A fitted model's guesses (not simulated directly)

| Compound | Symmetry | Functional | Electronic permittivity |
|---|---|---|---|
| tetragonal Ag$_4$HfSe$_4$ | I-42m | ML-r²SCAN and r²SCAN+rVV10 | 6.66 |